Neural-network predictions for materials that may not exist:

Calculations on the Sc-Al-Cs compound ScAl$_2$Cs (P4/mmm) with ML-r2SCAN yield an unscreened intraband plasma energy of 3.01 eV.
Calculations on the Sc-Pt-Zn compound Sc$_4$PtZn$_3$ (P4/mmm) with ML-r2SCAN yield an unscreened intraband plasma energy of 4.25 eV.
Calculations on Nd$_2$Mg$_3$AsP$_3$Pd (P$\bar{3}$m1) with ML-r2SCAN yield an unscreened intraband plasma energy of 1.75 eV.
With ML-r2SCAN, we obtain for the Y-Mg-Ru-Cu compound Y$_3$Mg$_3$Ru$_2$Cu (Pmma) an unscreened intraband plasma energy of 2.99 eV.
Calculations on the yttrium manganese ruthenium silicide Y$_2$Mn$_3$RuSi$_4$ (P$\bar{4}$m2) with ML-r2SCAN yield an unscreened intraband plasma energy of 2.53 eV.
Calculations on Sc2CoCu (Fm-3m) with ML-r2SCAN yield an unscreened intraband plasma energy of 4.40 eV.
Calculations on La2ZnBi4 (P-4m2) with ML-r²SCAN+rVV10 yield an unscreened intraband plasma energy of 4.57 eV.
With ML-r2SCAN, we obtain for the Ag-Al-Ga compound AgAl$_6$Ga (R$\bar{3}$) an unscreened intraband plasma energy of 8.79 eV.
With ML-r2SCAN, we obtain for Hf2Ir4SnAs3 (P-4m2) an unscreened intraband plasma energy of 3.07 eV.
Calculations on Ni$_4$Cu$_3$O$_4$Se$_4$ (R$\bar{3}$m) with ML-r2SCAN yield an unscreened intraband plasma energy of 2.31 eV.
With ML-r2SCAN, we obtain for the Sr-Ir-Al compound SrIr$_5$Al$_2$ (Immm) an unscreened intraband plasma energy of 4.18 eV.
Calculations on CaSi5 (F-43m) with ML-r2SCAN yield an unscreened intraband plasma energy of 2.27 eV.
Calculations on the strontium lanthanum antimonide SrLa$_3$Sb$_4$ (Pm$\bar{3}$m) with ML-r²SCAN+rVV10 yield an unscreened intraband plasma energy of 2.65 eV.
Calculations on the iridium copper germanide IrCu$_6$Ge$_2$ (P4/mmm) with ML-r2SCAN yield an unscreened intraband plasma energy of 5.74 eV.
Calculations on V$_8$Ga$_2$C$_3$N$_3$ (P$\bar{3}$m1) with ML-r2SCAN yield an unscreened intraband plasma energy of 2.16 eV.
With ML-r2SCAN, we obtain for the Al-Ag-Ru-Au compound Al$_2$Ag$_7$Ru$_5$Au$_6$ (C2/m) an unscreened intraband plasma energy of 4.29 eV.